Surrogate-model predictions for real and hypothetical materials (not simulated directly)

ML-r2SCAN+rVV10 predicts that Li(110) on GeO2(0001) (quartz structure) (remark: this method failed a lab check) has an interface separation energy of 1.9 J/m².
ML-DFT-r2SCAN predicts that amorphous Bi63Si37 oxide (remark: a learned potential made the glass) has a zero-frequency dielectric constant of 18.
ML-r2SCAN+rVV10 gives monoclinic Br8 In2 Sn3 (C2/m) a modulus of elasticity in shear of 4.3 GPa.
ML-DFT-r2SCAN predicts that Sc2O3-SiO2-Ta2O5 glass (38.3 mol% Sc2O3 and 18 mol% Ta2O5, balance SiO2) (remark: a learned potential made the glass) has an energy of formation (E_form) of -3.3 eV/atom.
ML-DFT-HSE06 gives Fr15CoMg16O32 (P3m1) a predicted band gap of 2.2 eV.
ML-RPBE predicts that the (111) surface of As13Tl3 (Amm2) has an E_ads of OH (RPBE) of 0.3 eV.
ML-RPBE predicts that orthorhombic Cr1 Fe2(221) (Cmme) has an E_ads(O) from RPBE of -1.4 eV.
ML-r2SCAN+rVV10 with HSE06 band edges predicts that NiSi2(111)/PtSe2 monolayer (remark: this method failed a lab check) has an n-SBH of 0.8 eV.